Surrogate-model predictions

[ML-predicted HSE06] polar orthorhombic HfO2, interstitial C with W on the Hf sublattice as its nearest neighbour: binding energy (positive if they attract) (W_Hf(-1) + C_i(-2) → W_Hf–C_i(-3)) = 0.88 eV
[ML-predicted HSE06] 4H-SiC, Te-on-C substitution and one Mg atom in place of a host Si atom on neighbouring sites (remark: shallow levels aren't counted): position of the +1/0 level above the VBM = 0.52 eV